1. Sr₂Bi₇SbPd₄Au₂ (101) [I4̄]: ML-r2SCAN meta-GGA surface energy 0.50 J/m2
2. Ge₉Ru₉C₄O₈ [C2/c]: ML-r2SCAN meta-GGA plasma frequency ω_p 1.38 eV
3. Be2GeSiP4 [I-4], Si vacancy: ML-r2SCAN with HSE06 band edges (remark: further charges may be stable) trap level E_t − E_v (0/-1) 1.58 eV
4. lanthanum scandate/BaₓSr₁₋ₓTiO₃ (x = 0.5) heterojunction on a (001) LaGaO₃ substrate: an ML model of a dielectric-dependent hybrid + SOC (remark: this method failed a lab check) valence band offset of LaScO₃ with respect to Ba₀.₅Sr₀.₅TiO₃ -0.20 eV
5. amorphous Ge₀.₂₂Si₀.₀₆Te₀.₃₁Se₀.₄₁: ML-r2SCAN+rVV10 (remark: a learned potential made the glass) formation energy E_f -0.12 eV per atom
6. SrCa₁₂Ge₂P₆ [C2], antisite phosphorus on the germanium sublattice: ML-HSE06 hybrid DFT (remark: further charges may be stable) trap level E_t − E_v (+1/0) 1.11 eV
7. Zr₅TiAl₃ (112̄2) [P6₃/mcm]: ML-r2SCAN meta-GGA surface energy 1.85 J/m2
8. Si16H8F3NSe3 [P-1]: ML-r2SCAN+rVV10 effective mass of holes 1.34 mₑ
9. yttrium sulfide (101̄) (P2₁/m) deposited on CaPdF₆(011̄2) (R3̄): ML-r2SCAN+rVV10 (remark: this method failed a lab check) W_sep 1.18 J/m2
10. BaCeS4 [C2/m]: ML-r2SCAN+rVV10 E_form -1.87 eV per atom
11. V₃YN (100) [Pm3̄m]: ML-r2SCAN meta-GGA r²SCAN adsorption energy of H -1.00 eV
12. dysprosium(101̄0) (P6₃/mmc) deposited on zinc gallate (110) (Fd3̄m): ML-r2SCAN+rVV10 (remark: this method failed a lab check) W_sep 4.09 J/m2
13. YNi contact on silicon(001): ML-r2SCAN with HSE06 band edges (remark: this method failed a lab check) n-type Schottky barrier 0.25 eV
14. ordered Ga₀.₅Al₁.₅O₃ [R3̄], silicon incorporated on the gallium sublattice, optimal growth conditions for forming the defect: ML-r2SCAN with HSE06 band edges (remark: further charges may be stable) formation energy for E_F in the middle of the band gap 0.57 eV
15. SbBSeS3 [P212121], H on Se's site: ML-r2SCAN with HSE06 band edges (remark: further charges may be stable) trap level E_t − E_v (+1/0) 1.11 eV
16. Hf₂Co₃Ni [Cmmm]: ML-r2SCAN meta-GGA E_form -0.28 eV per atom